Estimated by a model fitted to DFT

[ML-predicted r2SCAN+rVV10] Re(10-11) [P6₃/mmc] deposited on MgS(100) [Fm-3m] (remark: this method failed a lab check: work of separation): work of separation (WoS) = 1.4 J/m2
[ML-predicted r2SCAN+rVV10] P42/mnm RuO2(100) on P-3m1 CaMg2Sb2(0001) (remark: this method failed a lab check: work of separation): work of separation (WoS) = 1.7 J/m2